Estimated by a model fitted to DFT

zinc-blende GaAs, Al-on-Ga substitution in the first coordination shell of F at an interstitial site / ML-estimated HSE06 / reaction energy gain for Al_Ga(0) + F_i(-1) → Al_Ga–F_i(-1): 0.23 eV
silicon, complex of one Pd atom in place of a host Si atom and a single N atom replacing Si at nearest-neighbour separation / ML-estimated HSE06 / pair binding energy (N_Si(0) + Pd_Si(0) → N_Si–Pd_Si(0)): 1.55 eV
2H-MoS2 in P63/mmc, Al on Mo's site next to Zn on Mo's site / ML-HSE06 / binding energy of the neutral pair: 0.66 eV
SiGe, ordered as zinc blende (the real alloy is random), substitutional B on the Ge site directly beside the O-on-Ge substitution / ML-estimated HSE06 / binding energy (positive if they attract) (between neutral defects): 0.83 eV
cubic BN, Si_B substitutional defect with Fe at a site normally held by B as its nearest neighbour / ML-predicted HSE06 / complex binding energy with E_F at mid-gap: 0.1 eV
wurtzite AlN, Ge_Al-Mn_Al complex / ML-estimated HSE06 / binding energy (attraction positive) for Ge_Al(-1) + Mn_Al(-1) → Ge_Al–Mn_Al(-2): -0.16 eV
β-Ga2O3 in C2/m, nearest-neighbor pair of a Co_i interstitial and a Ga vacancy / surrogate HSE06 / energy lowering upon pairing, v_Ga(0) + Co_i(+2) → v_Ga–Co_i(+2): 2.4 eV
4H-SiC, nearest-neighbour configuration of an extra N atom between lattice sites and Mg at a site normally held by Si / ML-predicted HSE06 / binding energy of the +1 complex: 2 eV